Estimates for ideal, clean interfaces

At the ML-predicted r²SCAN+rVV10 level, Pnma CoB(001) on P63/mmc Ta2AlC(0001) shows a work of separation per unit area of 6.57 J/m2.
At the ML-predicted r²SCAN+rVV10 level, a Cu2CdGeSe4(001)/MgMoN2(10-12) junction shows a work of separation per unit area of 0.57 J/m2.
According to ML-predicted r²SCAN+rVV10, P4/nmm TaMoN(001) on Pm-3n Cr3Si(100) has a work of separation per unit area of 3.37 J/m2.
At the ML-predicted r²SCAN+rVV10 level, R-3m Pt2Te3(0001) on I41/a ZrGeO4(001) (remark: this method failed a lab check: work of separation) shows a work of separation per unit area of 0.36 J/m2.
At the ML-predicted r²SCAN+rVV10 level, Pd(111) on GaPO4(01−12) (berlinite structure) (remark: this method failed a lab check: a work of adhesion's change between two substrates) shows an interface separation energy of 1.01 J/m2.
At the ML-predicted r²SCAN+rVV10 level, P63/mmc Ru(0001) on Fm-3m Ar(100) (remark: this method failed a lab check: work of separation) shows a work of separation per unit area of 0.17 J/m2.
At the ML-predicted r²SCAN+rVV10 level, a TiTc(110)/PbSe(100) junction (remark: this method failed a lab check: work of separation) shows a work of separation per unit area of 2.37 J/m2.
According to ML-predicted r²SCAN+rVV10, a Pd3S(001)/InP(110) junction (remark: this method failed a lab check: work of separation) has a work of separation per unit area of 1.59 J/m2.
At the ML-predicted r²SCAN+rVV10 level, an As(0001)/FeNi3(111) junction shows a work of separation per unit area of 1.83 J/m2.
At the ML-predicted r²SCAN+rVV10 level, a Sr3As4(110)/AgCu2PS4(010) junction shows a work of separation per unit area of 0.68 J/m2.
At the ML-predicted r²SCAN+rVV10 level, a CoB(001)/Ni3Se2(01-12) junction shows a work of separation per unit area of 2.66 J/m2.
At the ML-predicted r²SCAN+rVV10 level, Ga(010) on a SnO2-terminated BaSnO3(001) substrate (remark: this method failed a lab check: a work of adhesion's change between two substrates) shows an interface separation energy of 1.63 J/m2.
According to ML-predicted r²SCAN+rVV10, a KMnF3(100)/ZnIn2Se4(100) junction has a work of separation per unit area of 0.3 J/m2.
At the ML-predicted r²SCAN+rVV10 level, a SrTl(111)/V3Sn(100) junction shows a work of separation per unit area of 1.88 J/m2.
According to ML-predicted r²SCAN+rVV10, a Ti2C(100)/YF3(010) junction (remark: this method failed a lab check: work of separation) has a work of separation per unit area of 0.82 J/m2.
According to ML-predicted r²SCAN+rVV10, a Ti3AlN(100)/SnO2(100) junction (remark: this method failed a lab check: work of separation) has a work of separation per unit area of 3.61 J/m2.
At the ML-predicted r²SCAN+rVV10 level, an YPt3(100)/Ca2SiO4(100) junction (remark: this method failed a lab check: work of separation) shows a work of separation per unit area of 1 J/m2.
At the ML-predicted r²SCAN+rVV10 level, a NbPd3(001)/Cr(100) junction shows a work of separation per unit area of 3.82 J/m2.
According to ML-predicted r²SCAN+rVV10, a Ta2Si(101)/WC(10-10) junction has a work of separation per unit area of 4.57 J/m2.
At the ML-predicted r²SCAN+rVV10 level, Ti(0001) on a La2SiO5(100) substrate (remark: this method failed a lab check: a work of adhesion's change between two substrates) shows an interface separation energy of 1.79 J/m2.
At the ML-predicted r²SCAN+rVV10 level, a PtCoO2(0001)/Ti6Ge5(110) junction shows a work of separation per unit area of 6.09 J/m2.
According to ML-predicted r²SCAN+rVV10, an AgYTe2(100)/AlF3(10-14) junction has a work of separation per unit area of 0.93 J/m2.
According to ML-predicted r²SCAN+rVV10, an Au(111)/Sr3GeO(100) junction (remark: this method failed a lab check: work of separation) has a work of separation per unit area of 1.57 J/m2.
At the ML-predicted r²SCAN+rVV10 level, Fddd TiSi2(001) on R-3m RbSmSe2(10-11) (remark: this method failed a lab check: work of separation) shows a work of separation per unit area of 0.68 J/m2.
At the ML-predicted r²SCAN+rVV10 level, a Co2Si(100)/TbZn(100) junction shows a work of separation per unit area of 4.48 J/m2.
At the ML-predicted r²SCAN+rVV10 level, a NiGe(101)/AlInN2(110) [wurtzite (10-10)] junction (remark: this method failed a lab check: work of separation) shows a work of separation per unit area of 1.93 J/m2.
At the ML-predicted r²SCAN+rVV10 level, Fm-3m LaS(100) on Fm-3m InTe(100) shows a work of separation per unit area of 1.19 J/m2.
At the ML-predicted r²SCAN+rVV10 level, a Ni2B(101)/Ca(100) junction shows a work of separation per unit area of 2.87 J/m2.
According to ML-predicted r²SCAN+rVV10, an InBi(001)/TlBr(100) junction (remark: this method failed a lab check: work of separation) has a work of separation per unit area of 0.22 J/m2.
According to ML-predicted r²SCAN+rVV10, a Ni3S2(10-11)/Ta3N5(001) junction (remark: this method failed a lab check: work of separation) has a work of separation per unit area of 1.11 J/m2.
According to ML-predicted r²SCAN+rVV10, a WC(11-20)/Hf2Te(001) junction has a work of separation per unit area of 2.37 J/m2.
According to ML-predicted r²SCAN+rVV10, a Cu(100)/IrGe(001) junction has a work of separation per unit area of 2.78 J/m2.